ML estimates for real and hypothetical materials:

CrZn₂VLu₂O₈ (space group R3m); ML-DFT-r2SCAN; first moment of the normalized phonon density of states 344 cm-1
WSn₂S₄ (space group P4̄2m); ML-r2SCAN+rVV10; first moment of the normalized phonon density of states 191 cm-1
V₂MgPbO₈ (space group C2/m); ML-r2SCAN+U; first moment of the normalized phonon density of states 397 cm-1
TiNiGe (space group F-43m); ML-DFT-r2SCAN; first moment of the normalized phonon density of states 225 cm-1
MnZrCrO₆ (space group P4₂nm); ML-r2SCAN+U; first moment of the normalized phonon density of states 391 cm-1
PdAlAgO6 (space group P42nm); ML-DFT-r2SCAN; first moment of the normalized phonon density of states 408 cm-1
InAuSr (space group Pnma); ML-DFT-r2SCAN; first moment of the normalized phonon density of states 90 cm-1
Y3CuO5 (space group P1); ML-DFT-r2SCAN; first moment of the normalized phonon density of states 304 cm-1
YInP₂S₈ (space group I4̄m2); ML-DFT-r2SCAN; first moment of the normalized phonon density of states 251 cm-1
Cr₈Sc₄Zr₈LaSi₁₈ (space group Imm2); ML-DFT-r2SCAN; first moment of the normalized phonon density of states 242 cm-1
SrHo2Te4 (space group Pnma); ML-r2SCAN+rVV10; first moment of the normalized phonon density of states 97 cm-1
Sn₂Ti₂Mg₄GeAs₉ (space group P2₁/c); ML-r2SCAN+rVV10; first moment of the normalized phonon density of states 172 cm-1
MnCu3Te2PSe (space group Cmm2); ML-DFT-r2SCAN; first moment of the normalized phonon density of states 154 cm-1
Ag₂As₄PdRhO₁₆ (space group P1̄); ML-DFT-r2SCAN; first moment of the normalized phonon density of states 387 cm-1
Ge₇C (space group P4̄3m); ML-DFT-r2SCAN; first moment of the normalized phonon density of states 239 cm-1
SrTa4O11 (space group R3); ML-DFT-r2SCAN; first moment of the normalized phonon density of states 367 cm-1
InYO₃ (space group Cm); ML-DFT-r2SCAN; first moment of the normalized phonon density of states 319 cm-1
AuRbF₄ (space group Immm); ML-DFT-r2SCAN; first moment of the normalized phonon density of states 233 cm-1
ordered CuMo₀.₂₅W₀.₇₅O₄ (space group Pnma); ML-DFT-r2SCAN; first moment of the normalized phonon density of states 377 cm-1
K2SbNbO6 (space group P21/c); ML-DFT-r2SCAN; first moment of the normalized phonon density of states 333 cm-1
PrTeBr (space group P4/nmm); ML-r2SCAN+rVV10; first moment of the normalized phonon density of states 107 cm-1
ReFrF₈ (space group P4/nmm); ML-DFT-r2SCAN; first moment of the normalized phonon density of states 300 cm-1
Ba2ZrAg2GeTe7 (space group P1); ML-r2SCAN+rVV10; first moment of the normalized phonon density of states 98 cm-1
W₄BaSe₁₂ (space group P1); ML-r2SCAN+U; first moment of the normalized phonon density of states 159 cm-1
ordered Hf₂.₅Zr₀.₅C₂ (space group C2/m); ML-DFT-r2SCAN; first moment of the normalized phonon density of states 299 cm-1
CdYCsSe₃ (space group Cmcm); ML-r2SCAN+rVV10; first moment of the normalized phonon density of states 115 cm-1
LaHg₂AgO₄ (space group I4̄2m); ML-DFT-r2SCAN; first moment of the normalized phonon density of states 224 cm-1
AlBO₃ (space group R3̄c); ML-DFT-r2SCAN; first moment of the normalized phonon density of states 621 cm-1
RhLiCsBr₄Cl (space group P2₁); ML-r2SCAN+rVV10; first moment of the normalized phonon density of states 145 cm-1
ordered Cs₀.₇₅Rb₀.₂₅Cl (space group Cmmm); ML-r2SCAN+rVV10; first moment of the normalized phonon density of states 86 cm-1
W₂V₂O₁₁ (space group P2₁/c); ML-r2SCAN+U; first moment of the normalized phonon density of states 405 cm-1
Co₃Ga₂AlSb₂As₄ (space group P4/mmm); ML-DFT-r2SCAN; first moment of the normalized phonon density of states 170 cm-1